Formula & Space group & System & Functional & Remark & Transition level above valence band (+1/0) [eV] \\
\hline
triclinic B17H17S2 & P-1, #2 & H-on-S antisite & ML-HSE06 & further charges may be stable & 1.23 \\
tetragonal calcium molybdate & I4_1/a, #88 & Cl-on-O substitution & ML-HSE06 & further charges may be stable & 3.24 \\
tetragonal Sr2GaNbO6 & I4/m, #87 & Ca-on-Sr substitution & ML-HSE06 & further charges may be stable & 0.55 \\
orthorhombic magnesium arsenate & Pmmm, #47 & F-on-O substitution & ML-r2SCAN with HSE06 band edges & further charges may be stable & 3.27 \\
hexagonal molybdenum sulfide selenide & P-6m2, #187 & Re-on-Mo substitution & ML-r2SCAN+rVV10 with HSE06 band edges & further charges may be stable & 0.89 \\
monoclinic K6Si2O7 & P2_1/c, #14 & Cr-on-Si substitution & ML-HSE06 & further charges may be stable & 1.84 \\
cubic Ga4SbAs3 & P-43m, #215 & Si-on-Ga substitution & ML-HSE06 & further charges may be stable & 0.80 \\
monoclinic CdAl3Sb5 & P2/c, #13 & Sb-on-Al antisite & ML-DD-RSH-CAM & further charges may be stable & 0.58 \\
triclinic Na4Y3MoO8 & P1, #1 & vacant Na site & ML-HSE06 & further charges may be stable & 0.47 \\
tetragonal cadmium iodide & I4_122, #98 & vacant I site & ML-HSE06 & further charges may be stable & 2.26 \\
monoclinic Mg6Se5S & C2/m, #12 & F-on-Se substitution & ML-HSE06 & further charges may be stable & 2.79 \\
orthorhombic Na2SiP2 & Ibam, #72 & S-on-P substitution & ML-DD-RSH-CAM & further charges may be stable & 1.71 \\